Compound; Method; Remark; Work of separation [J/m²]
hexagonal Co(0001)/CrB-type TaB(001); ML-r2SCAN+rVV10; this method failed a lab check; 4.5
hexagonal GaN(10-10)/hexagonal Mg3BN3(10-10); ML-r2SCAN+rVV10; this method failed a lab check; 1.8
rhombohedral Y2C(0001)/zinc-blende ZnTe(110); ML-r2SCAN+rVV10; this method failed a lab check; 1.7
cubic SrCl2(110)/L21 Co2FeAl(111); ML-r2SCAN+rVV10; this method failed a lab check; 0.9
P42/mnm SnO2(110) on Fm-3m HgPo(100); ML-r2SCAN+rVV10; this method failed a lab check; 0.9
hexagonal CdS(11-20)/tetragonal SrMoO4(101); ML-r2SCAN+rVV10; this method failed a lab check; 0.5
hexagonal WS2(0001)/rhombohedral MgB9N(0001); ML-r2SCAN+rVV10; this method failed a lab check; 0.5
cubic Na2S(110)/tetragonal CdSnP2(110); ML-r2SCAN+rVV10; this method failed a lab check; 0.9